LaSe2 (P-3m1), interstitial La by ML-DD-RSH-CAM (remark: further charges may be stable) → transition level ε(+/0) measured from the VBM 2.18 eV
ScTeS2 (P2_1/m) by ML-r²SCAN+rVV10 (remark: without LO-TO splitting) → top zone-centre optical mode 371 1/cm